Surrogate-model predictions

Task: estimate the ML-r²SCAN+rVV10 result for Fm-3m LaSe (100) covered by P-6m2 TaN (11-20).
Answer: separation work 2.11 J/m²

Task: estimate the ML-r²SCAN+rVV10 result for Fddd RuGa2 (010) covered by Pnma TiB (210) (remark: this method failed a lab check: work of separation).
Answer: separation work 3.85 J/m²

Q: What does ML-r²SCAN+rVV10 give for Ia-3 Y2O3 (110) covered by Pm-3m TlCl (110)?
A: The separation work is 1.08 J/m².

Q: What does ML-r²SCAN+rVV10 give for P-3m1 MgAl2C2 (0001) covered by P4/mmm TiAl (001) (remark: this method failed a lab check: work of separation)?
A: The separation work is 2.95 J/m².

Q: What does ML-r²SCAN+rVV10 give for I4/m Ba2CaWO6(101) on I-42d CuGaS2(101)?
A: The separation work is 0.89 J/m².

Task: estimate the ML-r²SCAN+rVV10 result for P63/mmc LiO (10-12) covered by Fm-3m HfN (100) (remark: this method failed a lab check: work of separation).
Answer: separation work 7.1 J/m²

Q: What does ML-r²SCAN+rVV10 give for R-3m RbYS2 (10-14) covered by I-42m Cu2CdSiTe4 (110)?
A: The separation work is 0.44 J/m².

Task: estimate the ML-r²SCAN+rVV10 result for Fm-3m CaSe (100) covered by I41/amd Mo2N (001) (remark: this method failed a lab check: work of separation).
Answer: separation work 1.15 J/m²

Task: estimate the ML-r²SCAN+rVV10 result for I222 Ag2BaSnS4 (100) covered by Fm-3m Ni (111) (remark: this method failed a lab check: work of separation).
Answer: separation work 1.83 J/m²

Q: What does ML-r²SCAN+rVV10 give for I-42m Cu2ZnGeSe4 (101) covered by P63/mmc La (0001) (remark: this method failed a lab check: work of separation)?
A: The separation work is 2.59 J/m².

Task: estimate the ML-r²SCAN+rVV10 result for P63/mmc Ru(10-10) on P-3m1 MgAl2C2(10-11) (remark: this method failed a lab check: work of separation).
Answer: separation work 2.69 J/m²

Task: estimate the ML-r²SCAN+rVV10 result for R-3m Ti8C5 (0001) covered by P21212 Pd7Se4 (110).
Answer: separation work 4.3 J/m²

Q: What does ML-r²SCAN+rVV10 give for Pnma TaVO5 (100) covered by Pm-3m HoTl (100) (remark: this method failed a lab check: work of separation)?
A: The separation work is 2.64 J/m².

Task: estimate the ML-r²SCAN+rVV10 result for Ce (001) in contact with IrO2 (101) (rutile structure) (remark: this method has passed no lab check, and failed one on pairs that react).
Answer: ideal work of separation (W_sep) 5.68 J/m²

Q: What does ML-r²SCAN+rVV10 give for R-3m RbNdSe2 (10-14) covered by Pm-3m Pd3Sn (111) (remark: this method failed a lab check: work of separation)?
A: The separation work is 0.87 J/m².

Q: What does ML-r²SCAN+rVV10 give for Cmce KO (110) covered by R-3m RbTmS2 (10-11)?
A: The separation work is 0.62 J/m².

Task: estimate the ML-r²SCAN+rVV10 result for Im-3m Mo(110) on I41/a AgTcO4(101) (remark: this method failed a lab check: work of separation).
Answer: separation work 2.75 J/m²

Task: estimate the ML-r²SCAN+rVV10 result for P63/mmc Hf(10-10) on Fm-3m HoTe(100).
Answer: separation work 1.92 J/m²

Task: estimate the ML-r²SCAN+rVV10 result for Fm-3m K2SnCl6 (111) covered by Fm-3m Rh (111) (remark: this method failed a lab check: work of separation).
Answer: separation work 0.78 J/m²

Q: What does ML-r²SCAN+rVV10 give for Pnma TiSi(110) on P-6m2 WC(11-20)?
A: The separation work is 3.88 J/m².

Q: What does ML-r²SCAN+rVV10 give for Fm-3m Rb2Se (111) covered by Pmc21 AlGaN2 (100) [wurtzite (11-20)]?
A: The separation work is 0.33 J/m².

Q: What does ML-r²SCAN+rVV10 give for I41/amd Sn (110) covered by Pm-3m ThTe (111)?
A: The separation work is 2.14 J/m².

Q: What does ML-r²SCAN+rVV10 give for P63/mmc Zr(0001) on R-3m RbLuSe2(0001) (remark: this method failed a lab check: work of separation)?
A: The separation work is 0.36 J/m².

Task: estimate the ML-r²SCAN+rVV10 result for Pm-3n V3Sb (111) covered by Fm-3m Al (100).
Answer: separation work 3.34 J/m²

Task: estimate the ML-r²SCAN+rVV10 result for P6/mmm TiB2(10-11) on Pm-3m RuAl(110).
Answer: separation work 4.72 J/m²

Task: estimate the ML-r²SCAN+rVV10 result for C2/m TiO(201) on Pm-3m TmAu(110).
Answer: separation work 2.32 J/m²

Task: estimate the ML-r²SCAN+rVV10 result for Pm-3m PrCd (110) covered by P6/mmm NbAu2 (11-20).
Answer: separation work 2.93 J/m²

Task: estimate the ML-r²SCAN+rVV10 result for Pm-3m TbMg(111) on Pm-3m YbPd(111).
Answer: separation work 2.37 J/m²

Task: estimate the ML-r²SCAN+rVV10 result for I41/a ZrGeO4 (112) covered by P3121 BiPO4 (10-10).
Answer: separation work 1.36 J/m²

Q: What does ML-r²SCAN+rVV10 give for R-3m MgAl2Se4 (0001) covered by F-43m BAs (110)?
A: The separation work is 0.27 J/m².

Task: estimate the ML-r²SCAN+rVV10 result for R-3m LiCoO2 (10-14) covered by Fd-3m ZnGa2O4 (100).
Answer: separation work 1.77 J/m²

Task: estimate the ML-r²SCAN+rVV10 result for P212121 BeO2H2 (001) covered by P-6m2 NbN (10-10) (remark: this method failed a lab check: work of separation).
Answer: separation work 0.56 J/m²